Machine-learning estimates, not calculations

When a Cd dopant on a Si site adjacent to a B dopant on a Si site (Cd_Si–B_Si) in sinoite (disilicon dinitride oxide) is calculated with estimated HSE, the pair binding energy (isolated defects minus complex) for neutral defects is 1.12 eV.
When a Ti dopant on a Hf site adjacent to a K dopant on a Hf site (Ti_Hf–K_Hf) in baddeleyite-type hafnia is calculated with estimated HSE, the pair binding energy (isolated defects minus complex) for Fermi level at the conduction band minimum is -0.63 eV.
When the O interstitial adjacent to the O interstitial (Oᵢ–Oᵢ) in silicon is calculated with ML-estimated HSE, the pair binding energy (isolated defects minus complex) for neutral defects is 0.64 eV.
When an O vacancy defect adjacent to an As dopant on an O site (v_O–As_O) in hafnium silicate (I4₁/amd) is calculated with estimated HSE, the pair binding energy (isolated defects minus complex) for As_O (q = -1) + v_O (q = +2) → (As_O–v_O) (q = +1) is 2.42 eV.
We ran ML-estimated HSE on a Ga dopant on a Zr site adjacent to a Fe dopant on a Zr site (Ga_Zr–Fe_Zr) in zircon-type ZrSiO₄ and found that its pair binding energy (isolated defects minus complex) for neutral defects is 0.52 eV.
We ran ML-HSE on Y on Ga's site next to a vacancy of Ga in zinc-blende GaP (F-43m) and found that its pair binding energy (isolated defects minus complex) for Fermi level at the conduction band minimum is 0.36 eV.
We ran ML-estimated HSE on an Y dopant on a Ga site adjacent to a Cu dopant on a Ga site (Y_Ga–Cu_Ga) in gallium nitride and found that its pair binding energy (isolated defects minus complex) for Cu_Ga (q = -1) + Y_Ga (q = 0) → (Cu_Ga–Y_Ga) (q = -1) is 0.16 eV.
We ran ML-estimated HSE on C on La's site next to C on O's site in hexagonal La2O3 (P-3m1) and found that its pair binding energy (isolated defects minus complex) for C_La (q = -3) + C_O (q = -2) → (C_La–C_O) (q = -5) is 1.45 eV.
We ran ML-predicted HSE on a vacancy of Si next to interstitial Cr in alpha-quartz SiO2 (P3221) and found that its pair binding energy (isolated defects minus complex) for v_Si (q = -1) + Crᵢ (q = +1) → (v_Si–Crᵢ) (q = 0) is 6.51 eV.
When Te on O's site next to interstitial Na in HfZrO4 (Pc) (an ordered alloy) is calculated with ML-estimated HSE, the pair binding energy (isolated defects minus complex) for neutral defects is 0.51 eV.
We ran ML-predicted HSE on a Fe dopant on a B site adjacent to a C dopant on a B site (Fe_B–C_B) in c-boron nitride and found that its pair binding energy (isolated defects minus complex) for C_B (q = +1) + Fe_B (q = -1) → (C_B–Fe_B) (q = 0) is 1.31 eV.
We ran surrogate HSE on La on Mg's site next to Se on O's site in MgO (Fm-3m) and found that its pair binding energy (isolated defects minus complex) for La_Mg (q = +1) + Se_O (q = 0) → (La_Mg–Se_O) (q = +1) is 0.06 eV.
When Cd on In's site next to P on In's site in InGaZnO4 (P2/m) (an ordered alloy) is calculated with ML-estimated HSE, the pair binding energy (isolated defects minus complex) for neutral defects is 2.94 eV.
We ran ML-HSE on a Mg dopant on a Si site adjacent to a B dopant on a Si site (Mg_Si–B_Si) in 4H-silicon carbide (P6₃mc) and found that its pair binding energy (isolated defects minus complex) for B_Si (q = -1) + Mg_Si (q = -1) → (B_Si–Mg_Si) (q = -2) is -0.02 eV.
When Ca on Al's site next to P on O's site in alpha-Al2O3 (R-3c) is calculated with estimated HSE, the pair binding energy (isolated defects minus complex) for Fermi level in the middle of the gap is -0.15 eV.
When the O interstitial adjacent to the Li interstitial (Oᵢ–Liᵢ) in 2H-tungsten diselenide (P6₃/mmc) is calculated with estimated HSE, the pair binding energy (isolated defects minus complex) for neutral defects is 0.28 eV.
We ran ML-estimated HSE on an O dopant on a S site adjacent to a Ba dopant on a Mo site (O_S–Ba_Mo) in molybdenite (molybdenum disulphide) (P6₃/mmc) and found that its pair binding energy (isolated defects minus complex) for Fermi level at the conduction band minimum is 1.01 eV.
We ran ML-predicted HSE on the Li interstitial adjacent to a W dopant on an In site (Liᵢ–W_In) in bixbyite indium(III) oxide and found that its pair binding energy (isolated defects minus complex) for W_In (q = +3) + Liᵢ (q = +1) → (W_In–Liᵢ) (q = +4) is -0.97 eV.
When C on Si's site next to In on Si's site in zinc-blende SiGe (F-43m) (an ordered alloy) is calculated with ML-HSE, the pair binding energy (isolated defects minus complex) for C_Si (q = 0) + In_Si (q = -1) → (C_Si–In_Si) (q = -1) is 0.22 eV.
We ran surrogate HSE on the Ni interstitial adjacent to the H interstitial (Niᵢ–Hᵢ) in wurtzite beryllium oxide (P6₃mc) and found that its pair binding energy (isolated defects minus complex) for Fermi level at the conduction band minimum is -0.48 eV.
When the Ni interstitial adjacent to a S dopant on an O site (Niᵢ–S_O) in monoclinic zirconium dioxide is calculated with estimated HSE, the pair binding energy (isolated defects minus complex) for S_O (q = 0) + Niᵢ (q = -1) → (S_O–Niᵢ) (q = -1) is 0.62 eV.
When the O interstitial adjacent to a substitutional Ag atom (Oᵢ–Ag_Ge) in germanium is calculated with ML-estimated HSE, the pair binding energy (isolated defects minus complex) for Fermi level at the conduction band minimum is 0.18 eV.
We ran surrogate HSE on a N dopant on an O site adjacent to a Cd dopant on a Ga site (N_O–Cd_Ga) in monoclinic gallium(III) oxide and found that its pair binding energy (isolated defects minus complex) for Cd_Ga (q = +1) + N_O (q = +4) → (Cd_Ga–N_O) (q = +5) is 0.95 eV.
We ran ML-HSE on a Mg dopant on a Ti site adjacent to a Ga dopant on a Ti site (Mg_Ti–Ga_Ti) in tetragonal STO (I4/mcm) and found that its pair binding energy (isolated defects minus complex) for neutral defects is 0.45 eV.